Properties predicted by machine learning for possibly hypothetical materials (not calculations):

- rhombohedral ordered PdGa0.25Al0.75 (space group R3), (01-12) slab: ML-DFT (PBEsol) electron work function 4.7 eV
- LaZnIrGe2 (space group P4/nmm), (100) surface: ML-DFT (r2SCAN) electron work function 4.0 eV
- monoclinic ZrZn2Ni6Ge4 (space group Pm), (010) slab: ML-DFT (r2SCAN) electron work function 4.6 eV
- Cr2Rh (space group I4/mcm), (101) surface: ML-DFT (r2SCAN) electron work function 4.2 eV